# Approximate values from a learned model (not first-principles results)

LaScO₃/NaSbO₃ on SrSnO₃(001) by an ML model of a dielectric-dependent hybrid + spin-orbit coupling (remark: this method failed a lab check) => hole barrier from the first layer into the second 0.5 eV
CoPt₂V [P4/mmm] by ML-DFT (r2SCAN) => bulk modulus 218 GPa
Y3Rh5Si [Imma] by ML-DFT (r2SCAN) => plasma frequency 2.9 eV
Sn (110) [I4₁/amd]/CaPtO₃ (001) [Cmcm] by ML-r²SCAN+rVV10 (remark: this method failed a lab check) => work of separation 1.9 J/m²
Cmcm CaTi2O4(001) on P6/mmm YCu5(10-10) by ML-r²SCAN+rVV10 (remark: this method failed a lab check) => work of separation 2.2 J/m²
F₆SrW [P1̄] by ML-r²SCAN+U+rVV10 => bulk modulus 38 GPa
YB₂ (101̄1) [P6/mmm]/Hf₂S (0001) [P6₃/mmc] by ML-r²SCAN+rVV10 (remark: this method failed a lab check) => work of separation 3.3 J/m²
Bi₅Ni₃Si₂Zr₅ [P4₁], neutral V_{Ni}, nickel chemical potential at its upper limit by ML-DFT (r2SCAN) => formation energy 1.0 eV
AlBCeO₅ [P2₁/c] by ML-DFT (r2SCAN) => hole mass 4 m_e
MnTiO₃ (011̄2) [R3̄] deposited on ZnAl₂S₄ (110) [Fd3̄m] by ML-r²SCAN+rVV10 with HSE06 band edges => valence offset (film less substrate) 0.2 eV
Cd₄Ge₃P₂Sb₆Sn [P1], temperature: 300 K by ML-r²SCAN+rVV10 => isotopically pure lattice thermal conductivity 4 W/(m K)
La2AgInSe5 [Pnma], N on Se's site by ML-r²SCAN with HSE06 band edges (remark: further charges may be stable) => transition level above valence band (0/-1) 0.2 eV
As₂K₂NaSc [Pmmn], (010) surface, from the bulk band edges by ML-r²SCAN+rVV10 => ionization energy 2.2 eV
HfO₄Se [Pca2₁] by ML-r²SCAN+D4 => static dielectric constant 13
R-3c AlF3(10-14) on Pnma MoO3(100) by ML-r²SCAN+rVV10 with HSE06 band edges => valence offset (film less substrate) -2.4 eV
single-layer WS₂/Lu₀.₆P₀.₄O₁.₉ interface by ML-r²SCAN with hybrid band edges (remark: a learned potential made the glass; this method failed a lab check) => electron barrier 2.8 eV